Neural-network predictions for materials that may not exist (not simulated directly):

ML-RPBE run on MgRh5 (P63/mmc), (0001) slab finished: energy of adsorption of OH (GGA-RPBE) = -0.1 eV
an ML model of the study of adsorption in HSE06 (starting from r2SCAN's structures) run on ScCuPdC (P4/nmm), (101) surface finished: adsorption energy E_ads of H at the HSE06 level = -0.8 eV
ML-r²SCAN run on Ge2TiSe4 (C2/m), (20-1) surface finished: DFT-r2SCAN HCOO adsorption energy = -0.5 eV
ML-RPBE run on ScRh2Sn (Fm-3m), (110) slab finished: DFT-RPBE adsorption energy E_ads of O = -0.5 eV
an ML model of the study of adsorption in HSE06+D4 (starting from r2SCAN's structures) run on MnTi4O10 (I41/a), (112) slab finished: E_ads(H) from HSE06+D4 = -1.9 eV
an ML model of the study of adsorption in HSE06 (starting from r2SCAN's structures) run on Ti3PdAl4 (P4/mmm), (104) slab finished: adsorption energy E_ads of H at the HSE06 level = -1.1 eV
an ML model of the study of adsorption in HSE06+D4 (starting from r2SCAN's structures) run on ScIrSb (F-43m), (110) slab finished: E_ads(N) from HSE06+D4 = -0.6 eV
ML-r²SCAN run on SrCu2As2 (P4/nmm), (112) slab finished: DFT-r2SCAN OOH adsorption energy = 2.6 eV